Surrogate-model predictions

[surrogate hybrid DFT (HSE06)] sapphire (aluminum(III) oxide), Be–Na complex (BeAl–NaAl): E_b ((Be_Al–Na_Al)^{3-} from Be_Al^{-} + Na_Al^{2-}, > 0 is attractive) = -0.78 eV
[surrogate hybrid DFT (HSE06)] beta-trisilicon tetranitride, Sn–vacancy complex (SnSi–VN) (remark: shallow levels aren't counted): (3+/+) transition level above the valence band = 0.14 eV